Surrogate-model predictions

zinc-blende AlAs in F-43m, Mg on Al's site next to Zn on Al's site by estimated hybrid DFT (HSE06) => E_bind (positive if bound) for Mg_Al[-1] + Zn_Al[-1] -> (Mg_Al–Zn_Al)[-2] -0.37 eV
sinoite (disilicon dinitride oxide), defect pair of a Ta-on-Si substitution and an interstitial H atom by ML-hybrid DFT (HSE06) => E_bind (positive if bound) for Fermi level at the valence band maximum -0.48 eV
cubic Sc2O3 in Ia-3, F on O's site next to interstitial C by ML-estimated hybrid DFT (HSE06) => E_bind (positive if bound) for F_O[0] + C_i[-2] -> (F_O–C_i)[-2] 1.17 eV
zinc-blende gallium arsenide in F-43m, no. 216, defect pair of a Mg-on-Ga substitution and a Ti-on-Ga substitution by ML-estimated hybrid DFT (HSE06) => E_bind (positive if bound) for Mg_Ga[-1] + Ti_Ga[+1] -> (Mg_Ga–Ti_Ga)[0] 0.34 eV
cubic Y2O3 in Ia-3, F on O's site next to interstitial Cu by estimated hybrid DFT (HSE06) => E_bind (positive if bound) for neutral defects 1.25 eV
HfO2 in Pca21, Mg on Hf's site next to interstitial Be by ML-estimated hybrid DFT (HSE06) => E_bind (positive if bound) for neutral defects 8 eV
C in Fd-3m, Be on C's site next to Be on C's site by ML-estimated hybrid DFT (HSE06) => E_bind (positive if bound) for Be_C[-2] + Be_C[-1] -> (Be_C–Be_C)[-3] -1.48 eV
anatase titanium dioxide in I4_1/amd, no. 141, defect pair of a Ba-on-Ti substitution and an interstitial H atom by estimated hybrid DFT (HSE06) => E_bind (positive if bound) for Fermi level at the host's own trapped hole's level -0.09 eV
rutile germania in P4_2/mnm, no. 136, defect pair of a S-on-O substitution and a Sb-on-Ge substitution by ML-estimated hybrid DFT (HSE06) => E_bind (positive if bound) for S_O[0] + Sb_Ge[+1] -> (S_O–Sb_Ge)[+1] -0.05 eV
zinc-blende GaP in F-43m, As on Ga's site next to Te on P's site by surrogate hybrid DFT (HSE06) => E_bind (positive if bound) for neutral defects 0.52 eV
InGaZnO4 in P2/m, Mg on Zn's site next to Sr on Zn's site, an ordered alloy by ML-hybrid DFT (HSE06) => E_bind (positive if bound) for Mg_Zn[0] + Sr_Zn[+1] -> (Mg_Zn–Sr_Zn)[+1] 0.06 eV
MgO in Fm-3m, Li on Mg's site next to Y on Mg's site by ML-predicted hybrid DFT (HSE06) => E_bind (positive if bound) for Fermi level at the valence band maximum 0.2 eV
4H-SiC in P63mc, Co on Si's site next to a vacancy of C by ML-predicted hybrid DFT (HSE06) => E_bind (positive if bound) for Fermi level at the valence band maximum 0.6 eV
ZrSiO4 in I41/amd, B on Zr's site next to P on O's site by ML-hybrid DFT (HSE06) => E_bind (positive if bound) for B_Zr[-1] + P_O[0] -> (B_Zr–P_O)[-1] 1.85 eV
germanium-I, defect pair of an interstitial F atom and an interstitial K atom by ML-estimated hybrid DFT (HSE06) => E_bind (positive if bound) for F_i[-1] + K_i[+1] -> (F_i–K_i)[0] 0.58 eV
alpha-tin monoxide, defect pair of a Be-on-Sn substitution and a Li-on-Sn substitution by ML-predicted hybrid DFT (HSE06) => E_bind (positive if bound) for Fermi level at the valence band maximum 0.22 eV
CuAu-type InGaAs2, defect pair of a Ta-on-Ga substitution and an interstitial K atom, modeled as an ordered alloy by estimated hybrid DFT (HSE06) => E_bind (positive if bound) for Ta_Ga[0] + K_i[+1] -> (Ta_Ga–K_i)[+1] 0.18 eV
zinc-blende GaSb in F-43m, vacancy of Ga next to interstitial K by ML-estimated hybrid DFT (HSE06) => E_bind (positive if bound) for neutral defects 1.29 eV
α-Al2O3 in R-3c, Hf on Al's site next to interstitial Cu by ML-hybrid DFT (HSE06) => E_bind (positive if bound) for Hf_Al[+1] + Cu_i[+2] -> (Hf_Al–Cu_i)[+3] -0.7 eV
wurtzite GaN in P63mc, S on N's site next to interstitial C by ML-predicted hybrid DFT (HSE06) => E_bind (positive if bound) for Fermi level at the valence band maximum -1.42 eV
HfZrO4 in Pc, Al on Hf's site next to Ca on Zr's site, an ordered alloy by estimated hybrid DFT (HSE06) => E_bind (positive if bound) for Al_Hf[0] + Ca_Zr[0] -> (Al_Hf–Ca_Zr)[0] 1.19 eV
beta-gallium(III) oxide in C2/m, no. 12, defect pair of a Mo-on-Ga substitution and a Sn-on-Ga substitution by ML-predicted hybrid DFT (HSE06) => E_bind (positive if bound) for Fermi level in the middle of the gap -0.37 eV
β-silicon nitride in P6_3/m, no. 176, defect pair of a C-on-N substitution and an interstitial vanadium atom by ML-estimated hybrid DFT (HSE06) => E_bind (positive if bound) for neutral defects 3.14 eV
CaF2 in Fm-3m, Na on Ca's site next to Sn on Ca's site by ML-predicted hybrid DFT (HSE06) => E_bind (positive if bound) for Na_Ca[0] + Sn_Ca[+2] -> (Na_Ca–Sn_Ca)[+2] 0.35 eV